Surrogate-model predictions

* film of Zr5Te4(110) [I4/m] on KO(110) [Cmce]: estimated r²SCAN+rVV10 (remark: this method failed a lab check: work of separation) ideal work of separation 0.75 J/m²
* film of CoAl2O4(100) [Fd-3m] on SrZrO3(101) [Pnma]: estimated r²SCAN+rVV10 ideal work of separation 2.5 J/m²
* film of Ti3AlN(110) [Pm-3m] on Ca(110) [Fm-3m]: estimated r²SCAN+rVV10 ideal work of separation 2.24 J/m²
* film of Y2C3(110) [I-43d] on Pd(111) [Fm-3m]: estimated r²SCAN+rVV10 ideal work of separation 3.35 J/m²